ML-DFT-HSE06 gives a neutral Vac(Se) center in beryllium cadmium selenide (Be2Cd3Se5) (space group I-4m2, tetragonal) a change of the net moment by a vacancy of 0.00 μB. ML-r2SCAN+rVV10 with HSE06 band edges gives I4/mmm Sr2ZnN2(110) on Pnma SrGd2O4(100) (remark: 4f levels left out) a conduction offset (film less substrate) of -1.9 eV. ML-r2SCAN+rVV10 predicts that potassium lithium thallium fluoride (KLiTl2F8) (space group I-4, tetragonal) has a hole mass (along c) of 18 m_e. ML-r2SCAN+rVV10 predicts that a neutral Vac(K) center in Ba4K4Si2Se9 (space group Pbam, orthorhombic) (under potassium-rich conditions) has a unrelaxed formation energy of 2.4 eV. ML-DFT-r2SCAN gives BaY2Lu2InTe6W (space group P1, triclinic) an interband ε2 (0.5 eV) of 6. ML-r2SCAN+rVV10 shifted to the HSE06 gap predicts that C13H18BrNO (space group P2_1, monoclinic) has a birefringence at 589 nm of 0.14. ML-DFT-r2SCAN gives Mn3Co2Ni4Ag3 (space group P3m1) a magnetic moment of 1.40 μB/atom. ML-DFT-r2SCAN gives lanthanum iridium platinum silicide (LaIrPtSi2) (space group P4/nmm, tetragonal) an elastic constant (C66) of 78 GPa.